Learned estimates of DFT results:

ML-HSE06 hybrid DFT predicts that interstitial vanadium in AlO4V (I41/a) (remark: further charges may be stable) has an E(0/-) - E_VBM of 3.2 eV.
ML-r2SCAN with HSE06 band edges predicts that the point defect Te_Se in Bi2O10SeTe2 (C2/c) (remark: further charges may be stable) has an E(0/-) - E_VBM of 3.5 eV.